Machine-learning estimates for possibly hypothetical materials:

ML-hybrid DFT (HSE06) run on CaNaRbCl4 (P21/m, #11) finished: predicted band gap = 6.4 eV
ML-r2SCAN+rVV10 run on K(110) on Sr-ended SrMoO3(001) (cubic perovskite structure) (remark: this method failed a lab check) finished: ideal work of separation (W_sep) = 0.4 J m-2
ML-r2SCAN+U run on Fe2VP3O12 (C2/c, #15), at 300 K finished: lattice thermal conductivity κ_pure of isotopically pure material = 2.1 W/m-K
ML-r2SCAN+U run on Ni2SiSe4 (Pnma, #62) finished: bulk modulus B0 = 66 GPa
ML-DFT (r2SCAN) run on Ti3B3C (Cmcm) finished: electron-phonon resistivity at 300 K = 33 uOhm cm
ML-DFT (r2SCAN) run on Hf5Ru4Al (P4/mmm) finished: Drude plasma frequency = 2.9 eV
ML-r2SCAN+rVV10 run on amorphous Mg61H31La8 at 1.968 g/cm³ (remark: a learned potential made the glass) finished: Young's modulus (Y) = 47 GPa
ML-r2SCAN+rVV10 run on (001)-oriented Sr3ScCO3F7 surface (Cmcm, #63) finished: ionization potential = 6.5 eV
ML-r2SCAN+rVV10 run on Li2SnO2 (P-1), (011) surface finished: ionization potential = 4.5 eV
ML-r2SCAN with HSE06 band edges run on Ca5Ge3 on Ge(001) (remark: this method failed a lab check) finished: electron Schottky barrier = 0.5 eV
ML-r2SCAN+rVV10 run on a-Ta0.23Sb0.36Se0.41 (remark: a learned potential made the glass) finished: formation energy = -0.4 eV atom⁻¹
ML-DFT (r2SCAN) run on CdGeAs2 (I-42d, #122) finished: direction-averaged coefficient of linear thermal expansion (CLTE) at 300 K = 7 ppm/K
ML-r2SCAN+rVV10 run on a-Ti0.57Zr0.24Hf0.19O2 (remark: a learned potential made the glass) finished: Young's modulus (Y) = 133 GPa
ML-hybrid DFT (HSE06) run on InLaCa2N (P4/mmm, #123) finished: predicted band gap = 0.0 eV
ML-DFT (r2SCAN) run on Pt2IrAl (P4/mmm), (221) surface finished: surface energy per unit area = 2.2 J m-2
ML-DFT (r2SCAN) run on TaV3Po2Pb2 (P1, #1) finished: Drude plasma frequency = 1.3 eV